ML estimates for real and hypothetical materials (not first-principles results).

Crystal	Symmetry	Case	Method	Remark	Result
Ag4 Al2 Mg3 (010) surface	No. 12	-	ML-DFT (r2SCAN)	-	E_surf 0.97 J/m²
tetragonal SnO₂ (101) covered by hexagonal MoC (101̄0)	-	-	ML-r²SCAN+rVV10	this method failed a lab check	W_sep 2.43 J/m²
KCSe3	P1	-	ML-hybrid DFT (HSE06)	without LO-TO splitting	top zone-centre optical mode 943 cm⁻¹
Ba2 O6 Sr1 Te1	No. 166	-	ML-r²SCAN+U	-	electron effective mass 0.49 m_0
Cu1 I2 O2 Sr1 Zn1	No. 107	-	ML-r²SCAN+U+rVV10	-	predicted VBM–CBM gap 0.91 eV
potassium aluminate	No. 155	-	ML-hybrid DFT (HSE06)	-	predicted VBM–CBM gap 5.45 eV
P63/mmc MnAs(10-10) on Fm-3m MnSe(100)	-	-	ML-r²SCAN+rVV10 with HSE06 band edges	this method failed a lab check	φBn 1.55 eV
In0.1875Al0.8125As0.3125P0.6875/MgS0.25Se0.5625Te0.1875 on GaP0.625Sb0.375(001)	-	-	ML-HSE06 + SOC	this method failed a lab check	valence band offset ΔEv (positive if lower in the second layer) 0.57 eV
Ga1 Mg2 Na1 Te4 (102) surface	No. 121	-	an ML model of the study of adsorption in HSE06+D4 (starting from r²SCAN's structures)	-	adsorption energy ΔE_H calculated with HSE06+D4 0.79 eV
tantalum	No. 194	dilute Co dopant	ML-DFT (r2SCAN)	-	heat of solution with respect to the pure elemental solute 0.44 eV
Na3CaBe3As5	R3	-	ML-DFT (r2SCAN)	-	optical dielectric constant calculated with r2SCAN 8.9
lanthanum disilicate	No. 2	N substituting for O (NO)	ML-r²SCAN with HSE06 band edges	further charges may be stable	transition level ε(+1/0) measured from the VBM 1.55 eV